| formula | functional | remark | electron barrier [eV] |
|---|---|---|---|
| Tm$_{0.9}$Pr$_{0.1}$O$_{1.5}$/4H-SiC | ML-r2SCAN with hybrid band edges | a learned potential made the glass; this method failed a lab check; 4f levels left out | -0.06 |
| Mg$_{0.6}$Hf$_{0.4}$O$_{1.4}$/GaN | ML-r2SCAN with hybrid band edges | a learned potential made the glass; this method failed a lab check | 1.58 |
| Sm$_{0.6}$N$_{0.4}$O$_{1.9}$/GaN | ML-r2SCAN with hybrid band edges | a learned potential made the glass; this method failed a lab check; 4f levels left out | 1.57 |
| Al$_{0.8}$Sm$_{0.2}$O$_{1.5}$/GaN | ML-r2SCAN with hybrid band edges | a learned potential made the glass; this method failed a lab check; 4f levels left out | 2.29 |
| Si$_{0.8}$Nb$_{0.2}$O$_{2.1}$/4H-SiC | ML-r2SCAN with hybrid band edges | a learned potential made the glass; this method failed a lab check | 1.39 |
| Al$_{0.8}$Si$_{0.2}$O$_{1.6}$/Ge | ML-r2SCAN with hybrid band edges | a learned potential made the glass; this method failed a lab check | 3.21 |
| amorphous Ga2O3 on SiGe | ML-r2SCAN with hybrid band edges | a learned potential made the glass; this method failed a lab check | -0.33 |
| Be$_{0.5}$Si$_{0.5}$O$_{0.91}$N$_{0.39}$/GaN | ML-r2SCAN with hybrid band edges | a learned potential made the glass; this method failed a lab check | 3.34 |
| Al$_{0.7}$Ga$_{0.3}$O$_{1.29}$N$_{0.14}$/single-layer MoS$_2$ | ML-r2SCAN with hybrid band edges | a learned potential made the glass; this method failed a lab check | 1.37 |
| amorphous Al0.9Sn0.1O1.55 on GaAs | ML-r2SCAN with hybrid band edges | a learned potential made the glass; this method failed a lab check | 1.24 |
| Ga$_{0.8}$Mg$_{0.2}$O$_{1.4}$/single-layer WS$_2$ | ML-r2SCAN with hybrid band edges | a learned potential made the glass; this method failed a lab check | 0.34 |
| Ge$_{0.9}$Al$_{0.1}$O$_{1.95}$/single-layer MoTe$_2$ | ML-r2SCAN with hybrid band edges | a learned potential made the glass; this method failed a lab check | 0.16 |
| Ga$_{0.6}$Sc$_{0.4}$O$_{1.5}$/4H-SiC | ML-r2SCAN with hybrid band edges | a learned potential made the glass; this method failed a lab check | -0.19 |
| Sc$_{0.7}$Zn$_{0.3}$O$_{0.82}$N$_{0.35}$/single-layer MoTe$_2$ | ML-r2SCAN with hybrid band edges | a learned potential made the glass; this method failed a lab check | 1.80 |
| Al$_{0.6}$Ta$_{0.4}$O$_{1.9}$/GaSb | ML-r2SCAN with hybrid band edges | a learned potential made the glass; this method failed a lab check | 1.93 |
| Ta$_2$Zn$_2$O$_7$/SiGe$_3$ | ML-r2SCAN with hybrid band edges | a learned potential made the glass; this method failed a lab check | 1.61 |